Approximate values from a learned model for known or invented materials (not first-principles results):

ML-HSEsol run on ZnAu2O4 in C2/m finished: predicted bandgap energy = 2.3 eV
ML-HSE06 run on LuU2InN4O4 in P21/m, monoclinic finished: predicted bandgap energy = 2.0 eV
ML-HSE06 run on Zn2Sn3O5 in R3m finished: predicted bandgap energy = 2.2 eV
ML-HSE06 run on NaAgTe2 in P4/nmm finished: predicted bandgap energy = 0.0 eV
ML-HSE06 run on Cr5SnSe8 in P21/m, monoclinic finished: predicted bandgap energy = 0.0 eV
ML-HSE06 run on Ca7PbNb8F48 in R3m, rhombohedral finished: predicted bandgap energy = 1.7 eV
ML-G0W0 with spin-orbit coupling run on CaPdF4 in I4/mcm, tetragonal finished: predicted bandgap energy = 4.8 eV
ML-HSE06 run on NaMoO4 in P-1, triclinic finished: predicted bandgap energy = 4.3 eV
ML-HSE06 run on La2Be2VN5 in Pmn21, orthorhombic finished: predicted bandgap energy = 2.0 eV
ML-HSE06 run on Sr2Mn2Si2C in C2/m, monoclinic finished: predicted bandgap energy = 0.0 eV
ML-HSE06 run on LaPdZnGa2 in I-4m2, tetragonal finished: predicted bandgap energy = 0.0 eV
ML-HSE06 run on Ta3VSe8 in R-3m, rhombohedral finished: predicted bandgap energy = 0.0 eV
ML-HSE06 run on CrUOSe2 in C2/m, monoclinic finished: predicted bandgap energy = 0.0 eV
ML-HSE06 run on LaSb2O4Br in P4/mmm, tetragonal finished: predicted bandgap energy = 1.5 eV
ML-HSE06 run on Rb2GaGe2Ru4O12 in Imma finished: predicted bandgap energy = 0.5 eV
ML-HSE06 run on Y2CrRuO7 in Imma, orthorhombic finished: predicted bandgap energy = 1.2 eV
ML-HSE06 run on MnZrTe3 in P21/m, monoclinic finished: predicted bandgap energy = 0.1 eV
ML-G0W0 with spin-orbit coupling run on HfMg3Ag2Te2O12 in P-1, triclinic finished: predicted bandgap energy = 3.6 eV
ML-HSE06 run on Al3PTe3 in Pm, monoclinic finished: predicted bandgap energy = 1.1 eV
ML-HSE06 run on SrAg6F8 in R-3, rhombohedral finished: predicted bandgap energy = 2.5 eV
ML-HSE06 run on CsRbTiF6 in P312, trigonal finished: predicted bandgap energy = 7.2 eV
ML-DD-r2SCANH with spin-orbit coupling run on H12Rh4C9O11 in Pccn, orthorhombic finished: predicted bandgap energy = 3.2 eV
ML-HSE06 run on Na2AgPdF6 in P1, triclinic finished: predicted bandgap energy = 1.8 eV
ML-HSE06 run on NaHoF4 in Cmme, orthorhombic (remark: 4f levels left out) finished: predicted bandgap energy = 9.4 eV